Machine-learning estimates, not calculations

## zinc-blende ZnSe (F-43m), complex of chlorine on the selenium site and niobium substituting for zinc
surrogate HSE06 results
binding energy (positive if they attract) (between neutral defects): 0.93 eV

## zinc-blende GaAs (F-43m), Cl_i-O_i pair
ML-estimated HSE06 results
neutral-state association energy: 0.45 eV

## 3C-SiC, gold on the carbon site next to boron in place of one carbon atom
ML-predicted HSE06 results
remark: shallow levels aren't counted
+1/0 thermodynamic level below the CBM: 1.57 eV

## wurtzite ZnO, C at an O site next to Cd in place of one Zn atom
ML-predicted HSE06 results
remark: shallow levels aren't counted
thermodynamic +2/+1 level above the valence band: 0.97 eV

## β-Ga2O3, nearest-neighbor pair of nitrogen substituting for oxygen and carbon in place of one oxygen atom
ML-estimated HSE06 results
remark: shallow levels aren't counted
ε(+3/+1) − E_V: 2.63 eV

## HfZrO4 (Pc), migration of interstitial gold, ordered ferroelectric, charge +1
estimated r2SCAN results
activation energy for migration: 1.25 eV

## Si, Si-site La with an adjacent Si vacancy in the +3 charge state, diamond-cubic
estimated r2SCAN results
migration barrier: 2.86 eV

## bixbyite In2O3, In monovacancy next to one Fe atom in an interstitial position
estimated HSE06 results
remark: shallow levels aren't counted
transition level above valence band (+2/+1): 0.72 eV